amorphous tantalum-germanium-boron (10 at.% Ta, 62 at.% Ge and 28 at.% B); ML-r2SCAN (remark: a learned potential made the glass; the modulus is about 15% above a fully relaxed glass's); Young modulus: 103 GPa